Estimates, from a fitted model

# ML-estimated characteristic Debye temperature [K]; ML-estimated average volume per atom [Å³]; ML-estimated melting point [kelvin]; ML-estimated ΔH_f [eV atom⁻¹]
Ca2PbSe2 = 207 28.0 1500 -1.60
La4CaP12 = 338 22.0 1500 -1.07
RuCoTiAs = 334 13.35 1600 -0.60
Bi2V0.06Rh3.44S2 = 198 18.84 1200 -0.40
FeSmGeO2 = 330 14.29 1600 -2.10
CuSn0.05Ge1.95P3 = 424 19.31 1100 -0.13
K2FeTe2 = 155 34.8 1000 -0.84
CrZnGe = 344 14.78 1100 -0.12